Estimates, from a fitted model

# ML-estimated energy gap [eV]; ML-estimated melting temperature [K]; ML-estimated static relative permittivity; ML-estimated bulk modulus [GPa]
Co0.96Al2.04O4 is 3.88 2236 8.8 218
K3YTe3 is 2.23 1159 8.5 17.7
Bi2H2S6Sn is 1.38 807 39.0 30.5
Sr4.8Zn0.2CaS6 is 3.93 2149 10.4 57
Sc2NiO4 is 3.36 2379 12.9 179
Mn0.08In0.92PS4 is 3.01 1018 8.9 25.0
CrSi0.01P0.99S4 is 1.40 1078 9.0 28.5
YbCd3P3 (P63/mmc, hexagonal) is 1.03 1250 22.0 65
In2Co0.03Cu0.97AgSe4 is 1.07 1132 11.2 51
Os0.85Ru0.15SbS is 0.95 1607 24.1 145
Ag2Ta4Se3.64S0.36O19 is 3.67 1185 26.0 59
Na0.96C0.04BiW2O8 is 3.33 1265 32.1 83
KZn2BO3F2 is 6.00 1128 5.9 34.6
Rb2VCuSe4 is 1.42 1019 8.5 20.8
GaInSe3 is 2.12 1125 11.1 36.4
InAs0.78P0.22 is 0.57 1180 14.7 60
Er0.8Y0.2In3S6 is 1.38 1330 21.2 72
Bi2Pb2Se5 is 0.38 1023 136 47.3
Ge0.18SeSn0.82 is 0.89 895 34.5 34.4
Ba4Sb3Se8Cl is 1.48 1189 23.5 31.6
ZrNi8O17 is 0.84 1422 17.0 130
DyIn3S5.94Se0.06 is 1.25 1339 22.0 71
CsCdCl2.82F0.18 is 4.89 841 10.2 33.4
CuIn0.55Ga0.45Se2 is 1.26 1244 11.4 60
CoBi2S2N2O5 is 2.25 939 17.3 48.6
Y2Br0.2NCl2.8 is 3.24 1256 10.1 40.9
Rb4PbCl6 is 4.30 841 8.4 14.1
LiTa0.02Nb0.98O3 is 3.89 1508 40.9 122
Al2Cu0.85Ni0.15O4 is 2.72 1799 9.3 199
K2CoI4 is 2.78 707 5.8 11.2
K2Nb0.85Ta0.15AgSe4 is 2.09 1011 8.3 18.2
Li2ZrS3 (Cmcm, orthorhombic) is 2.49 1387 35.6 46.0